ML estimates for real and hypothetical materials (not first-principles results).

When CuPd(110) on B-ended ReB2(0001) (rhenium diboride structure) is calculated with ML-r2SCAN+rVV10 (remark: this method failed a lab check), the work of adhesion (at most twice the metal's surface energy) is 3.05 J/m².
When orthorhombic Ca2Cu3Mg (Fmmm, No. 69) is calculated with ML-r²SCAN, the states at the Fermi level is 0.501 per eV per atom.